# ML estimates (not calculations)

Pt7MgGe2 (space group I4/mmm, #139) was studied in ML-r2SCAN, where its plasma energy equals 4.26 eV.

PdCaBa3O6 (space group R-3c, #167) (T = 300 K) was studied in ML-r2SCAN, where its isotopically pure lattice thermal conductivity equals 5.4 W/m·K.

The (010) surface of Zn3Ni12IrW4 (space group P21/c) was studied in ML-r2SCAN, where its work function φ equals 4.79 eV.

GaN/In0.0625Al0.1875Ga0.75Sb, (0001) orientation, at the in-plane lattice constant of Al0.0625Ga0.9375N was studied in ML-HSE06 + SOC (remark: this method failed a lab check), where its Ec(In0.0625Al0.1875Ga0.75Sb) - Ec(GaN) equals -0.14 eV.